These calculated values have been blurred a little, so none is exact.

We consider In on Hf's site next to Nb on Hf's site in monoclinic HfO2 (P21/c), for which the approximate DFT-HSE06 binding energy for In_Hf^{0} + Nb_Hf^{1+} → (In_Hf–Nb_Hf)^{1+} (> 0 is attractive) is about 0.24 eV.
Evaluating the Q (diffusion) for diffusion of the Zr_Al-V_Al complex in fcc aluminium (#225) with approximate DFT-r2SCAN gives 2.14 eV.
In approximate r2SCAN with HSE06 band edges, the hole injection barrier associated with CoSi2/AlGaAs2(110) (remark: this method failed a lab check: a barrier's change between two contacts on one III–V crystal; this method failed a lab check: a barrier's change between two nitrides or other such compounds on Si or Ge) is about 0.6 eV.
We report the approximate HSE06 (VASP, unrelaxed) E_seg relative to the bulk for Ga substituting for Ge in an amorphous Ti0.62(Si,Ge)0.38 contact film on Si0.5Ge0.5 (sample 4, site 6, 7 Ti and 2 Si neighbors) as about -0.37 eV.
In the case of Ge_i migration in wurtzite gallium mononitride (#186, +4 charge state) (remark: In r2SCAN a form with the displaced host atom further from the guest, or the host further rearranged, lies up to 0.5 eV below the lowest compact form), the migration energy barrier Em parallel to the (0 0 1) plane from approximate DFT-HSE06 is 2.17 eV.
The transition level (1-/1+) above Ev for a pair made of the O vacancy and the H interstitial (V_O–H_i) in cubic yttrium sesquioxide (#206) (remark: the atom fills the vacancy), according to approximate PBE0, is about 5.23 eV.
Modelling barium in iridium at 750 K with approximate DFT-r2SCAN, one finds that the segregation energy at the most favorable site is -3.80 eV.
For a system consisting of Al migration by the vacancy mechanism in Ga2O3 (C2/m, β-phase, on Ga's site, paired with a vacancy of Ga, charge -3) (remark: r2SCAN's barrier changed by -0.31 eV from the smaller supercell to the larger, so it may not be converged in the cell's size), the approximate DFT-r2SCAN activation barrier for migration along the (0 0 1) plane (upper bound) is about 2.8 eV.
